A fitted model's guesses for materials that may not exist.

formula, symmetry, case, theory, remark, result
a-GeSiSbTe (atomic ratio Ge:Si:Sb:Te = 30:22:17:31), -, -, ML-r2SCAN meta-GGA, a learned potential made the glass, low-frequency dielectric constant 23
orthorhombic bismuth niobate (010) on titanium dioxide (101) [I41/amd], -, -, ML-r2SCAN+rVV10, this method failed a lab check, work of separation (WoS) 0.5 J/m2
Al4 O12 Sb2 Sr1, No. 87, antisite Al on the Sr sublattice, ML-DD-RSH-CAM, further charges may be stable, (1-/0) defect level above the top of the valence band 5.7 eV
Pu2ZrS9, Immm, P on S's site, ML-r2SCAN+rVV10 with HSE06 band edges, further charges may be stable, (1-/0) defect level above the top of the valence band 0.8 eV
Co2 F8 Pb1, No. 2, -, ML-r2SCAN+U, -, modulus of rigidity 25 GPa
Pr2 Se1 Sn1, No. 141, -, ML-r2SCAN+rVV10, -, modulus of rigidity 37 GPa
gallium arsenide/Al0.0625Ga0.9375As0.4375P0.5625 grown on In0.82Al0.18As(001), -, -, ML-HSE06 with spin–orbit coupling, this method failed a lab check, band offset VBM(GaAs) − VBM(Al0.0625Ga0.9375As0.4375P0.5625) 0.1 eV
tetragonal copper indium telluride (110)/rhombohedral SrZrN2 (10-14), -, -, ML-r2SCAN+rVV10 with HSE06 band edges, -, band offset VBM(CuInTe2) − VBM(SrZrN2) 0.4 eV
Ru2 Si2 Ta1, No. 71, -, ML-r2SCAN meta-GGA, -, predicted energy band gap 0.0 eV
Hf1 Sn2, No. 63, -, ML-r2SCAN meta-GGA, -, direction-averaged coefficient of linear thermal expansion (CLTE) at 300 K 12 ppm/K
Bi5 Br1 F8 Ga1 In1, No. 155, (01-12) face, ML-r2SCAN meta-GGA, -, γ_surf 0.1 J/m2
ScNbO4, Pnc2, "(010) surface, from the bulk band edges", ML-r2SCAN meta-GGA, -, ionisation energy 8.2 eV
ErGa3/gallium antimonide (100), -, -, ML-r2SCAN meta-GGA, -, interfacial energy 0.4 J/m2
Ca3 Fe2 La2, No. 12, -, ML-r2SCAN meta-GGA, -, K_0 25 GPa
bilayer MnI2, -, -, ML-r2SCAN+rVV10, this method failed a lab check, reversible work of separation per unit interface area 0.20 J/m2
Cu3Au (111) on top of magnesium aluminate (001), -, -, ML-r2SCAN+rVV10, this method failed a lab check, interfacial cleavage energy 0.7 J/m2
Zr3Hf2Ga3, P63/mcm, -, ML-r2SCAN+rVV10, -, modulus of rigidity 76 GPa
Ge5 La3, No. 43, (210) face, ML-r2SCAN meta-GGA, -, γ_surf 0.8 J/m2
Ge8 P4 Sr1, No. 139, "one phosphorus and one germanium atom with their lattice sites swapped, charge: 0", ML-r2SCAN meta-GGA, -, swap energy ΔE_swap for two nearby atoms 0.3 eV
La1 O14 Si3 Sm3 Ti1, No. 8, -, ML-r2SCAN meta-GGA, -, effective mass of electrons 13 m₀
amorphous Si89Ta11 oxynitride with 36% N, -, -, an ML model of a learned potential, -, mass density ρ_m 3.3 g/cm3
Al1 Si1 Te1, No. 166, (0001) face, ML-r2SCAN+rVV10, -, ionisation energy 5.0 eV
YBiB6O12, P3m1, -, ML-PBE0, -, total (electronic + ionic) dielectric constant 11
H6 K3 Sc1, No. 5, (001) face, ML-r2SCAN+rVV10, -, γ_surf 0.3 J/m2